Estimated by a model fitted to DFT

Calculations on Cd hopping via vacancies in YOF (R-3m) (rhombohedral, on Y's site, paired with a vacancy of Y, charge -4) with ML-estimated HSE06 yield a migration barrier of 2.69 eV.
Calculations on the Sc interstitial carrying total charge +3 in crystalline InGaZnO4, with Ga and Zn ordered in rows with ML-predicted HSE06 yield an activation energy for migration of 1.17 eV.